At the ML-HSE06 level, IrCdRbI₆ (P-1) shows a predicted band gap with spin-orbit coupling of 2.48 eV.